Estimates, from a fitted model

ML-estimated volume per atom [Å³/atom]:
Gd2CrFeO7 12.3
Br4Rb6S 40
Ti8S15 19.1
Sm2CH2 15.2
Pt3Ga9Ca2 17.5
EuLaCaSrO6 15.1
CdBrClO3 18.9
YCeN 21
KInSnTe4 37
AgIn3Cs2S6 29
NiMnCo0.5Zn0.5O4 10.1
B12Dy0.03Tb0.97 8.1
Cs3Sb1.55Bi0.45Cl9 33
BaLa0.75Gd0.25FeCuO5.49 12.7
HgLaCuTe3 29
Sc23Lu6 26